Rough figures, taken from calculations and perturbed at random

At the approximate HSE06 level, N-site S adjacent to Al-site Ca (SN–CaAl) in wurtzite aluminum nitride shows a (+1/0) CTL above the VBM of 0.71 eV. According to approximate HSE06, Al on Si's site next to Al on Si's site in 4H-SiC (P63mc) has a (0/-1) CTL above the VBM of 0.4 eV. According to approximate HSE06, a H interstitial adjacent to Al-site Ge (H_i–Ge_Al) in α-alumina (No. 167) has a (+2/0) CTL above the VBM of 3.99 eV. According to approximate HSE06, Hf-site La adjacent to O-site C (LaHf–CO) in polar orthorhombic hafnium oxide (No. 29) has a (+1/0) CTL above the VBM of 3.1 eV.